Estimates for ideal, clean interfaces

{"formula": "Fm-3m Co(100) on I41/amd Mo2N(001)", "xc": "estimated r2SCAN+rVV10", "work of separation [J/m²]": 3.52}
{"formula": "orthorhombic PdS₂(001) on orthorhombic SrBi₂Ta₂O₉(100)", "xc": "estimated r2SCAN+rVV10", "work of separation [J/m²]": 0.4}
{"formula": "hexagonal TaSi₂(0001) on cubic Au(111)", "xc": "estimated r2SCAN+rVV10", "work of separation [J/m²]": 2.77}
{"formula": "hexagonal WC(101̄0) on orthorhombic SrSnO₃(010)", "xc": "estimated r2SCAN+rVV10", "remark": "this method failed a lab check: work of separation", "work of separation [J/m²]": 2.01}
{"formula": "tetragonal CuGaTe₂(110) on tetragonal CuInSe₂(110)", "xc": "estimated r2SCAN+rVV10", "work of separation [J/m²]": 1.01}
{"formula": "monoclinic Pd₅B₂(100) on hexagonal Zr(0001)", "xc": "estimated r2SCAN+rVV10", "work of separation [J/m²]": 4.15}
{"formula": "monoclinic Ni₃Sn₄(201̄) on tetragonal AlInP₂(100) [zincblende (110)]", "xc": "estimated r2SCAN+rVV10", "remark": "this method failed a lab check: work of separation", "work of separation [J/m²]": 1.42}
{"formula": "P42/mnm MoO2(101) on Pm-3m LiTl(111)", "xc": "estimated r2SCAN+rVV10", "work of separation [J/m²]": 1.78}